Estimated by a model fitted to DFT

Crystal; Method; Remark; W_sep [J/m^2]
I4/mmm WSi2(001) on F-43m InAs(100); estimated r2SCAN+rVV10; this method failed a lab check: work of separation; 1.77
I4/mmm BaO2(110) on Fm-3m Na2Te(110); estimated r2SCAN+rVV10; -; 0.33
Fm-3m Ni(100) on P21/c HfO2(10-1); estimated r2SCAN+rVV10; this method failed a lab check: work of separation; 1.64
P63/mmc Re(10-11) on Cm ScAl3N4(010) [wurtzite (11-20)]; estimated r2SCAN+rVV10; this method failed a lab check: work of separation; 2.93
Fm-3m Cu(111) on R-3m RbTbSe2(10-11); estimated r2SCAN+rVV10; this method failed a lab check: work of separation; 0.73
Pm-3n Nb3Au(100) on Fd-3m LaRu2(110); estimated r2SCAN+rVV10; -; 4.32
Pnma Cr3C2(001) on Fd-3m MgRh2O4(100); estimated r2SCAN+rVV10; this method failed a lab check: work of separation; 4.05
Cmcm ZrSi(010) on Fm-3m Co2MnSn(100); estimated r2SCAN+rVV10; -; 3.99
Pm-3m VTc(110) on P42/mnm CrO2(101); estimated r2SCAN+rVV10; -; 3.93
F-43m SiGe(110) on I4/m Ga2Te5(101); estimated r2SCAN+rVV10; -; 1.39
Fm-3m Ca(111) on Fm-3m RbCl(100); estimated r2SCAN+rVV10; this method failed a lab check: work of separation; 0.17
Cd(0001)–IrO2(100) (rutile type) interface; estimated r2SCAN+rVV10; this method has passed no lab check, and failed one on pairs that react; 1.81
Fd-3m SrPd2(111) on Pm-3m LuPd(111); estimated r2SCAN+rVV10; -; 2.43
Cmcm ZrGe2(001) on P4/mmm NbRu(101); estimated r2SCAN+rVV10; -; 3.75
Pmmm KAuO2(001) on F-43m AlP(110); estimated r2SCAN+rVV10; -; 0.26
P21/m ZrTe3(001) on Fd-3m Mg2GeO4(110); estimated r2SCAN+rVV10; this method failed a lab check: work of separation; 0.41